Estimates, from a fitted model

For each compound: ML-estimated highest optical mode frequency [cm-1]; ML-estimated enthalpy of formation ΔH_f [eV per atom]; ML-estimated Debye temperature [kelvin]
CrSnTe3: 249 -0.31 181
NaBrO2: 746 -0.76 236
Hf0.832Dy0.208Mn1.06P0.9: 403 -0.9 405
Fe2SiSb4: 365 -0.13 312
CaSi8Y3 (P-4m2): 409 -0.58 435
LuH1.96N0.0198O0.0002: 1247 -0.72 371
NaZn(SH)3·3H2O (P-1): 2798 -0.9 302
Tl2Ga2NiTe3Se4: 283 -0.42 168
Cl4PtRb2: 326 -1.6 148
Co2O: 467 -0.69 363
Eu2MnNiO6: 633 -2.6 414
NaSi3: 501 -0.02 442
CdP2Rb4: 340 -0.44 153
As2Ni0.99Ir0.01: 302 -0.29 359
Cr3HgNa4P8: 477 -0.40 296
Cs2H5Si3Sr3Y3: 908 -0.57 273
LuOPZn: 492 -2.0 354
BaRuBrO2 (Pm-3m): 578 -1.9 234
Co3GaNa2O8: 702 -1.5 405
Pb0.4Sn0.3Si0.1In0.2Te (Fm-3m): 110 -0.32 163
I4RbTb: 150 -1.6 107
AgBr6LaRb2: 184 -1.9 133
C2CoK: 1665 0.13 295
Na2MnSiS4: 529 -1.2 296